Compound	Functional	Remark	Gate threshold voltage shift [V]
amorphous SiO₂/HfO₂ with a mixed-oxide dipole layer (75% Ho, 25% Lu)	ML-r²SCAN	a learned potential made the glass; this method failed a lab check; the HfO2 is largely crystalline	-0.31
amorphous SiO2/HfO2 with an oxide layer of 75% B and 25% Mo	ML-r²SCAN	a learned potential made the glass; this method failed a lab check; the HfO2 is largely crystalline	-0.20